Surrogate-model predictions for known or invented materials.

| crystal | symmetry | functional | result |
|---|---|---|---|
| Cu3ZrO4 | C2/c | ML-DFT (r2SCAN) | optical dielectric constant calculated with r2SCAN 6.56 |
| YMnInS3 | Pnma | ML-DFT (r2SCAN) | optical dielectric constant calculated with r2SCAN 7.73 |
| orthorhombic SrWNF₅ | Pmn2₁ | ML-hybrid DFT (HSE06) | optical dielectric constant 2.54 |
| Rh2TiSbO6 | P1 | ML-r²SCAN+U and HSE06 | optical dielectric constant 7.37 |
| orthorhombic sodium lithium silver selenide Na₂LiAgSe₂ | Ibam | ML-DFT (r2SCAN) | optical dielectric constant 5.03 |
| Cs6Ba3Zn3MoO12 | Fmmm | ML-DFT (r2SCAN) | optical dielectric constant calculated with r2SCAN 3.72 |
| monoclinic barium digermanate (BaGe₂O₅) | C2/c | ML-DFT (r2SCAN) | optical dielectric constant 3.42 |
| triclinic ZrV₆Si₂GeO₂₄ | P1 | ML-hybrid DFT (HSE06) | optical dielectric constant 3.51 |
| orthorhombic BaSrLaNbO₆ | P222 | ML-DFT (r2SCAN) | optical dielectric constant calculated with r2SCAN 4.36 |
| monoclinic cesium samarium palladium oxide CsSmPdO₃ | C2/m | ML-DFT (r2SCAN) | optical dielectric constant 4.92 |
| tetragonal ZnAlGaSnAs₂P₂ | P4̄2₁m | ML-DFT (r2SCAN) | optical dielectric constant calculated with r2SCAN 10.1 |
| orthorhombic Sr₄MgSi₂N₆ | Fddd | ML-hybrid DFT (HSE06) | optical dielectric constant 4.54 |